Learned estimates of DFT results for real and hypothetical materials (not simulated directly).

compound & space group & functional & result \\
\hline
hexagonal SrSnAs & P-6m2, hexagonal & ML-r2SCAN & v$_t$ 1.53 km/s \\
monoclinic TiZnCoSiO$_6$ & Cm, monoclinic & ML-r²SCAN+U & frequency of the highest longitudinal optical (LO) mode at the Γ point 994 cm⁻¹ \\
NbGa$_3$ (101) (I4/mmm) on Ti (0001) (P6$_3$/mmc) & - & ML-r²SCAN+rVV10 & minimum interfacial distance 2.57 angstrom \\
cubic RbBH$_4$ & F-43m, cubic & ML-r²SCAN with spin–orbit coupling & valence-band spin-splitting energy 0.05 meV \\
tetragonal Ca$_6$Zn$_{16}$CuNi & P4/mmm, tetragonal & ML-r2SCAN & fraction of daylight transmitted by a 10-nm-thick film 27.3 % \\
orthorhombic GdTeI & Pmmn, orthorhombic & ML-r²SCAN+rVV10 & ΔE to next CB (same spin) 0.01 eV \\
B4 Ba3 Cu1 In3 Rh6 & Cmcm & ML-r2SCAN & fraction of daylight transmitted by a 10-nm-thick film 30.2 % \\
SrZnSbH & P3m1 & ML-r2SCAN & cohesive energy E$_c$ including the spin-orbit interaction 2.77 eV/atom \\
hexagonal Ba$_2$GeZn & P6$_3$/mmc, hexagonal & ML-r²SCAN+rVV10 & theoretical density 4.81 g/cm3 \\
rhombohedral ScH$_2$F & R-3m, rhombohedral & ML-r²SCAN+rVV10 & theoretical density 3.09 g/cm3 \\
triclinic C$_{18}$H$_{30}$Ag$_6$N$_4$O$_{18}$S$_2$ & P-1, triclinic & ML-r²SCAN+rVV10 & predicted min. direct gap 2.17 eV \\
orthorhombic Sr$_2$Hf$_2$Si$_3$Pt$_7$Au$_2$ & Imm2, orthorhombic & ML-r2SCAN & ρλ 23.5 ×10⁻¹⁶ Ω m² \\